Task: estimate the ML-r²SCAN+rVV10 with HSE06 band edges result for a film of tetragonal NbPd3 (001) on cubic Ge (100) (remark: this method failed a lab check).
Answer: hole barrier 0.04 eV

Task: estimate the ML-r²SCAN+U result for Be2NiGe2Mo2O13 (space group #123).
Answer: density 5.27 g/cm³

Task: estimate the ML-DFT (r2SCAN) result for TmBi(VO4)2 (space group #119).
Answer: largest shear d 6.1 pC/N

Q: What does ML-r²SCAN+U give for InNi2O5 (space group Pbam)?
A: The electron density of states mass is 2.9 m_e.

Q: What does ML-DFT (r2SCAN) give for Sr3Ni4Zn2 (space group #12)?
A: The unscreened plasma energy of free electrons is 3.52 eV.

Q: What does ML-r²SCAN+rVV10 give for Sr(111) on BiOCl(001) (matlockite structure) (remark: this method failed a lab check)?
A: The work of adhesion (at most twice the metal's surface energy) is 0.60 J/m².

Q: What does ML-DFT (r2SCAN) give for NaCu(ZrO3)F (space group #26) (at 300 K)?
A: The frequency below which heat is carried (50%) is 76.0 cm-1.

Task: estimate the ML-DFT (r2SCAN) result for the (010) surface of EuNb6S8 (space group P-1).
Answer: tensile surface stress averaged over directions 0.30 N/m

Q: What does ML-hybrid DFT (HSE06) give for Cu5FeSc6O13 (space group #187)?
A: The magnetisation is 0.002 T.

Q: What does ML-DFT (r2SCAN) give for Ca2GeSiH4 (space group #82)?
A: The Young's modulus is 58 GPa.

Task: estimate the ML-DFT (r2SCAN) result for Ba2Rh3Al (space group #25).
Answer: states at Fermi level 0.559 per eV per atom

Task: estimate the ML-DFT (r2SCAN) result for Ti3PdAl4 (space group #123).
Answer: daylight through a 10 nm film 27.5 %

Q: What does ML-HSE06 + spin-orbit coupling give for the junction between In0.9375Ga0.0625As and In0.5Ga0.5As, pseudomorphic on InAs0.375P0.625(001)?
A: The predicted second layer's gap is 0.515 eV.

Q: What does ML-r²SCAN+U shifted to the HSE06 gap give for SrV3Sn2F12 (space group #63)?
A: The refractive index at long wavelengths is 1.87.

Task: estimate the ML-DFT (r2SCAN) result for LaCd (space group #221).
Answer: mean phonon frequency 74.4 cm-1

Task: estimate the ML-DFT (r2SCAN) result for Ba2La3Ga2 (space group C2/m).
Answer: magnetic moment 0.038 μB/atom